## Ca(111) on Nb2O5(111) (B-type pentoxide structure)
ML-r2SCAN+rVV10 with HSE06 band edges results
electron barrier height: 0.2 eV

## S5TeLa4 [R3m, rhombohedral]
ML-r2SCAN results
shear modulus G: 21 GPa

## Rh5Pt7Co10Fe3Ta3 [Pmmm, orthorhombic]
ML-r2SCAN results
bulk resistivity at room temperature: 24 micro-ohm cm

## GaInO3 [P63/mmc, hexagonal]
ML-r2SCAN results
Tr(κ_L)/3 of the isotopically pure material at 300 K (BTE, r2SCAN functional): 23 W/(m K)

## Ba2Ni(TaO4)2 [P21/c]
ML-r2SCAN+U results
remark: without LO-TO splitting
ω_max(Γ): 851 1/cm

## Zn(0001)/YB-terminated YB2(11−21) (aluminium diboride type)
ML-r2SCAN+rVV10 results
remark: this method failed a lab check
W_sep: 2.1 J m⁻²

## Lu/InAs(110) contact
ML-r2SCAN results
specific interfacial energy: -3.2 J m⁻²

## Mn2Sr2OTe2F2 [I4/mmm, tetragonal]
ML-r2SCAN results
remark: without LO-TO splitting
ω_max(Γ): 368 1/cm

## BaSrSi4Pd5 [Cmce, orthorhombic]
ML-r2SCAN results
bulk resistivity at room temperature: 43 micro-ohm cm

## AgBaB3S6 [Cc, monoclinic]
ML-r2SCAN results
remark: without LO-TO splitting
ω_max(Γ): 966 1/cm

## Ag2SiS3 [Cmc21, orthorhombic], B_Si
an ML model of the study of a defect (r2SCAN, against HSE06's band edges) results
remark: further charges may be stable
defect formation enthalpy at mid-gap E_F under the growth conditions most favourable to the defect: 0.2 eV

## CoGeTe [Pbca, orthorhombic], vanadium-on-Te substitution
ML-HSE06 results
remark: further charges may be stable
ε(+/0) − E_v: 0.1 eV

## Bi2AgCuK4 [C2/m, monoclinic]
ML-r2SCAN results
CBM effective mass: 0.3 m0

## Zn0.36Ba0.33Sn0.31O1.31 glass
ML-r2SCAN results
remark: a learned potential made the glass
low-frequency dielectric constant: 14

## Si0.75Y0.19Mg0.06O1.845 glass
an ML model of a learned potential results
ρ_mass: 2.8 g/cm³

## crystalline Ni3Bi deposited on ZrO2
ML-r2SCAN results
remark: a learned potential made the glass; this method failed a lab check
metal gate effective work function: 4.2 eV